Q: What does ML-r²SCAN give for Pd2NiAs (P2_1/m)?
A: The magnetization M is 0.000 μB/atom.